# Learned estimates of DFT results for real and hypothetical materials (not simulated directly)

ML-r²SCAN+rVV10 run on Cu(111)/1L-BiOCl finished: unrelaxed work of separation = 0.41 J/m²
ML-r²SCAN+rVV10 run on Sn0.31Zn0.29In0.28Ga0.12O1.51 glass (remark: a learned potential made the glass) finished: density = 6.34 g/cm³
ML-HSE06 + spin-orbit coupling run on In0.75Al0.25Sb/In0.25Al0.75As0.4375Sb0.5625 on In0.5Ga0.5Sb(001) (remark: this method failed a lab check) finished: electron barrier from the first layer into the second = 0.10 eV
ML-r2SCAN run on crystalline NiMo on an a-Al2O3 substrate, interfacial oxygen 2 nm⁻² (remark: a learned potential made the glass; this method failed a lab check) finished: effective work function = 4.53 eV
ML-r2SCAN run on SrMgGe2As2 (P-6m2, No. 187) finished: mean linear thermal expansion at 300 K = 14.2 ppm/K
ML-r²SCAN with HSE06 band edges run on InAl2N3 (Cmc2_1, No. 36), substitutional Mg on the Al site (remark: further charges may be stable) finished: transition level above valence band (0/-1) = 0.79 eV
ML-HSE06 run on Na6Tb3Zr6Ta2S26 (P3m1, No. 156) (remark: 4f levels left out) finished: predicted band gap = 0.00 eV
ML-r2SCAN run on NdGe6N9 (Cmcm) finished: hole mass = 2.22 m_e